Estimates, from a fitted model

For each compound: ML-estimated thermal conductivity κ [W/(cm K)]; ML-estimated polycrystalline bulk modulus [GPa]
BaNdFeCuSe5 0.0095 46.6
Ti6FeO2 0.121 176
Y2CoNiSe5 0.0137 64
Tl2AlF6 (P-3m1) 0.0116 31.5
Ca5Ti2Mo2O13 0.0270 154
Ca1.008Mg0.984Sc0.0005Mn0.003Fe0.0045C2O6 0.057 98
Ga6Te10Ge 0.0129 31.2
Zn2Y (Ba2Zn2Fe12O22) 0.0437 151